| formula | symmetry | functional | hole mass [m_e] |
|---|---|---|---|
| Ti4Cu2PbSO14 | P1, triclinic | ML-DFT (r2SCAN) | 12.4 |
| Y2SeTe2 | R-3m, rhombohedral | ML-r2SCAN+rVV10 | 0.55 |
| MgNbCu2PO8 | C2, monoclinic | ML-DFT (r2SCAN) | 7.4 |
| C20H16P4O16Yb2 | P-1, triclinic | ML-r2SCAN+rVV10 | 8.9 |
| Ba2Mg2GaIrO7 | P1, triclinic | ML-DFT (r2SCAN) | 6.1 |
| Tl2Cu3(SeO3)6 | P-1, triclinic | ML-DFT (r2SCAN) | 18.1 |
| AgSbS16F6 | C2/c | ML-r2SCAN+rVV10 | 3.9 |
| Ti6H21C8N3O8 | P-4m2, tetragonal | ML-r2SCAN+rVV10 | 5.3 |
| C4H5BrN2S | Pca2_1, orthorhombic | ML-r2SCAN+rVV10 | 5.5 |
| MnMo2S4 | C2/m, monoclinic | ML-r2SCAN+rVV10 | 1.01 |
| TmO(NO3) | Aem2, orthorhombic | ML-r2SCAN+rVV10 | 2.95 |
| C22H22Cl2S2 | P-1, triclinic | ML-r2SCAN+rVV10 | 6.7 |